Predictions of a model fitted to DFT for materials that may not exist (not first-principles results)

Calculations on As4Ti2Zr in No. 63 with ML-DFT-r2SCAN yield an absorption of a small sphere in water (400 to 700 nm) of 11.5 μm²/μm³.
Calculations on Dy3GaSn4 in No. 174 with ML-DFT-r2SCAN yield an absorption of a small sphere in water (400 to 700 nm) of 12.2 μm²/μm³.
With ML-DFT-r2SCAN, we obtain for Ga2MgPt2Y in No. 164 an absorption of a small sphere in water (400 to 700 nm) of 26.0 μm²/μm³.
With ML-DFT-r2SCAN, we obtain for Ac5IPb3 in No. 193 an absorption of a small sphere in water (400 to 700 nm) of 15.5 μm²/μm³.
With ML-DFT-r2SCAN, we obtain for BiGe2In3La3 in No. 189 an absorption of a small sphere in water (400 to 700 nm) of 12.3 μm²/μm³.
Calculations on Sn4Zr in No. 127 with ML-DFT-r2SCAN yield an absorption of a small sphere in water (400 to 700 nm) of 10.5 μm²/μm³.
With ML-DFT-r2SCAN, we obtain for Au3Mg2P in No. 69 an absorption of a small sphere in water (400 to 700 nm) of 16.6 μm²/μm³.
Calculations on Ag10La9Rh2Zr3 in No. 65 with ML-DFT-r2SCAN yield an absorption of a small sphere in water (400 to 700 nm) of 21.9 μm²/μm³.
With ML-r²SCAN+rVV10, we obtain for BiPd10ScSe2Te2 in No. 115 an absorption of a small sphere in water (400 to 700 nm) of 17.5 μm²/μm³.
With ML-DFT-r2SCAN, we obtain for GaIn4N4Ta3Y8 in No. 156 an absorption of a small sphere in water (400 to 700 nm) of 16.6 μm²/μm³.
With ML-DFT-r2SCAN, we obtain for Hf6RhSn2 in No. 189 an absorption of a small sphere in water (400 to 700 nm) of 14.9 μm²/μm³.
With ML-r²SCAN+rVV10, we obtain for Ba22Sb30Zn15 in No. 3 an absorption of a small sphere in water (400 to 700 nm) of 9.4 μm²/μm³.